# Predictions of a model fitted to DFT for possibly hypothetical materials

When a-Si0.45Ta0.42La0.13O1.21N0.623 is calculated with ML-DFT-HSE06 (remark: a learned potential made the glass), the predicted band gap (tail states included) is 3.54 eV.